Estimates from a network trained on simulations for possibly hypothetical materials (not simulated directly)

ML-RPBE gives the (0 0 1) surface of C4WZr3 in I4/mmm a DFT-RPBE OH adsorption energy of -0.28 eV.

ML-r2SCAN with HSE06 band edges predicts that a N-for-O substitution in silver tantalate in R-3c (remark: further charges may be stable) has a (+/0) defect level above the top of the valence band of 0.96 eV.

ML-r²SCAN predicts that Au3In deposited on cadmium sulfide (10-10) has a specific interfacial energy of 0.36 J/m².

ML-r²SCAN gives an amorphous SiO2/HfO2 stack with a layer of cesium oxide (remark: a learned potential made the glass; this method failed a lab check; the HfO2 is largely crystalline) a Vth shift of -2.185 V.